## Sn2VO6 (space group P42/mnm)
ML-r2SCAN+U results
bulk modulus: 226 GPa

## intermetallic ZrNb4Mo (space group #123)
ML-PBEsol results
bulk modulus: 172 GPa